Machine-learning estimates, not calculations

## InGaZnO4, interstitial Fe atoms [+1], ordered crystalline
ML-r2SCAN results
rate-limiting migration barrier: 0.43 eV

## GeO2, S atom at an interstitial site with charge -2, rutile
estimated r2SCAN results
migration barrier: 0.62 eV

## zinc-blende CdTe, interstitial N atom in charge state -1
ML-estimated HSE06 results
migration barrier: 1.1 eV

## Y2O3, Cl on interstitial sites [+3], bixbyite
ML-predicted r2SCAN results
migration enthalpy: 2.04 eV

## silicon, B(Si) diffusing via V(Si), q = +1
surrogate HSE06 results
migration barrier: 2.2 eV

## HfZrO4, interstitially diffusing Ar with charge 0, ordered ferroelectric
estimated r2SCAN results
diffusion barrier: 1.57 eV

## MgO [Fm-3m], Co interstitial with charge +3, rock-salt
ML-estimated r2SCAN results
rate-limiting migration barrier: 1.01 eV

## Ge [Fd-3m], Hf on interstitial sites, q = +4, diamond-cubic
surrogate HSE06 results
migration barrier: 1.36 eV

## garnet Y3Al5O12, interstitial W [+3]
ML-HSE06 results
rate-limiting migration barrier: 1.56 eV

## cuprite Cu2O, Fe in interstitial configuration in the +2 charge state
estimated r2SCAN results
migration barrier: 0.56 eV

## ZnS, As(i) carrying total charge +3, zinc-blende
ML-predicted r2SCAN results
rate-limiting migration barrier: 1.18 eV

## BAs [F-43m], interstitial H diffusion, zinc-blende, charge +1
ML-predicted r2SCAN results
migration barrier: 0.68 eV

## ZnTe, Ga(Te) diffusing via V(Te) with charge +2, zinc-blende
ML-estimated r2SCAN results
diffusion barrier: 1.54 eV

## C [Fd-3m], As migration by the interstitial mechanism, diamond-cubic, charge +1
ML-estimated r2SCAN results
migration barrier: 4.57 eV

## SiC, Sr_C + V_C complex, q = -4, 3C
surrogate HSE06 results
migration energy: 4.81 eV

## zinc-blende GaP, Ge in interstitial configuration with charge +2
ML-predicted r2SCAN results
migration barrier: 1.36 eV

## hexagonal La2O3, Br(i) in charge state +1
ML-r2SCAN results
migration energy: 1.14 eV

## HfSiO4 [I41/amd], Ar migration by the interstitial mechanism, zircon-type, charge 0
estimated HSE06 results
energy barrier for diffusion (excluding formation): 0.16 eV

## ZrO2 [P21/c], Be migration by the vacancy mechanism, monoclinic, on Zr's site, paired with a vacancy of Zr, charge -6
estimated r2SCAN results
rate-limiting migration barrier: 1.92 eV

## InP, Al on interstitial sites in charge state +3, zinc-blende
ML-estimated r2SCAN results
kinetic barrier to long-range diffusion: 1.47 eV

## WS2 [P63/mmc], interstitial rhenium diffusion, bulk 2H, charge -1
ML-estimated r2SCAN results
hopping barrier for long-range diffusion: 1.47 eV

## zinc-blende ZnSe, As on interstitial sites carrying total charge +1
ML-predicted r2SCAN results
activation energy for migration: 0.59 eV

## Sc2O3, mobile interstitial As, q = +5, bixbyite
surrogate HSE06 results
rate-limiting migration barrier: 2.17 eV

## orthorhombic NiSi, substitutional Cu on the Si sublattice diffusing with a Si vacancy
surrogate r2SCAN results
energy barrier for diffusion (excluding formation): 1.65 eV

## Ti [P63/mmc], substitutional P on the Ti sublattice diffusing with a Ti vacancy, hcp
ML-estimated r2SCAN results
diffusion barrier: 1.22 eV

## α-Al2O3, As_int in charge state +1
estimated r2SCAN results
activation energy for migration: 2.02 eV

## bixbyite In2O3, Nb atom at an interstitial site in the +3 charge state
ML-estimated r2SCAN results
migration barrier: 1.73 eV

## LaAlO3 [R-3c], interstitial H diffusion, rhombohedral, charge +1
surrogate r2SCAN results
migration barrier: 0.54 eV

## ZnO [P63mc], Pt_int, q = +2, wurtzite
ML-r2SCAN results
migration energy: 1.23 eV

## BeO [P63mc], Se on the O site paired with a O vacancy in charge state 0, wurtzite
surrogate r2SCAN results
migration enthalpy: 5.1 eV

## GaN [P63mc], Zr migration by the interstitial mechanism, wurtzite, charge 0
ML-r2SCAN results
kinetic barrier to long-range diffusion: 1.81 eV

## Ga2O3 [C2/m], Pt interstitial [+1], β-phase
estimated r2SCAN results
migration barrier: 0.6 eV